Estimates for ideal, clean interfaces

| Compound | Theory | Remark | Interfacial work of separation [J m⁻²] |
|---|---|---|---|
| P-3c1 Mg4Nb2O9(0001) on F-43m BN(111)B | ML-predicted r²SCAN+rVV10 | - | 2.43 |
| Ni(001) on C(110) (diamond structure) | ML-predicted r²SCAN+rVV10 | this method failed its lab check | 4.67 |
| film of tetragonal InGaP2(112) [zincblende (110)] on cubic AlP(110) | ML-predicted r²SCAN+rVV10 | - | 2.11 |
| film of tetragonal CdZnTe2(112) [zincblende (110)] on orthorhombic YF3(010) | ML-predicted r²SCAN+rVV10 | - | 0.3 |
| film of face-centered cubic Pt(100) on orthorhombic Y4C5(010) | ML-predicted r²SCAN+rVV10 | - | 4.3 |
| P4/mbm Hf3Ge2(100) on P-6m2 MoC(10-10) | ML-predicted r²SCAN+rVV10 | - | 3.88 |
| Pm-3m CoAl(100) on Pnma SrHfO3(010) | ML-predicted r²SCAN+rVV10 | this method failed a lab check: work of separation | 3.51 |
| film of cubic PdCu3(110) on hcp Er(10-11) | ML-predicted r²SCAN+rVV10 | - | 3.71 |